Predictions of a model fitted to DFT for materials that may not exist.

## C2/c BiO2(100) on F-43m SiGe(110)
ML-r2SCAN+rVV10 with HSE06 band edges results
valence offset (film less substrate): -1.51 eV

## Ge [Fm-3m], dilute Ca solute
ML-r²SCAN results
heat of solution from its element: 0.23 eV

## junction between In$_{0.25}$Al$_{0.4375}$Ga$_{0.3125}$N and Al$_{0.625}$In$_{0.375}$N on GaN(0001)
ML-HSE06 + SOC results
remark: this method failed a lab check
electron barrier from the first layer into the second: -0.18 eV

## cubic PdSi$_{2}$ (palladium silicide) [Pa-3, No. 205]
ML-r²SCAN results
shear modulus: 26.2 GPa

## zirconium diboride deposited on aluminum nitride (0001)
ML-r2SCAN with HSE06 band edges results
remark: this method failed a lab check
electron barrier: 3.47 eV

## dicobalt silicide (001) (Pnma)/gallium germanium telluride (0001) (R-3m)
ML-r2SCAN+rVV10 with HSE06 band edges results
remark: this method failed a lab check
electron barrier: 0.45 eV

## Cu with As in solid solution (900 K)
ML-r²SCAN results
free energy of segregation to grain boundaries: -0.58 eV

## tetragonal CaBi$_{2}$Mg$_{2}$O$_{4}$Te$_{2}$ [I4/mmm, No. 139]
ML-r2SCAN+rVV10 results
predicted band gap: 0.37 eV

## Pnma MoO3(100) on Pm-3m KZnF3(110)
ML-r2SCAN+rVV10 with HSE06 band edges results
valence offset (film less substrate): -0.56 eV

## hexagonal platinum (Pt) [P6$_{3}$/mmc, No. 194], ruthenium dissolved at low concentration
ML-r²SCAN results
heat of solution from its element: -0.12 eV

## amorphous Ti$_{43}$Ta$_{31}$N$_{26}$
ML-r²SCAN results
remark: a learned potential made the glass
density: 9.29 g/cm³

## amorphous (HfO$_{2}$)$_{0.57}$(ZrO$_{2}$)$_{0.27}$(TiO$_{2}$)$_{0.16}$
ML-r2SCAN+rVV10 results
remark: a learned potential made the glass
density: 7.59 g/cm³

## orthorhombic Ir$_{4}$Ge$_{3}$ (iridium germanide) [Cmcm, No. 63], (010)-oriented surface
ML-r²SCAN results
surface energy: 1.39 J/m²

## ReB2 on 6H-SiC(0001)
ML-r2SCAN with HSE06 band edges results
remark: this method failed a lab check
electron barrier: 0.32 eV

## orthorhombic KBa$_{2}$AlO$_{4}$ (potassium barium aluminum oxide) [Pnma, No. 62], temperature: 300
ML-r2SCAN+rVV10 results
mean lattice thermal conductivity with one isotope of each element at 300 K by the Boltzmann equation in r2SCAN: 1.36 W/(m K)

## ErAu deposited on β-Ga$_{2}$O$_{3}$ (001)
ML-r2SCAN with HSE06 band edges results
remark: this method failed a lab check; 4f levels left out
electron barrier: -0.14 eV